Estimates for ideal, clean interfaces

surrogate r²SCAN+rVV10 predicts that P63/mmc Tl(0001) on Pm-3n V3Sn(100) has a work of separation of 1.6 J m⁻².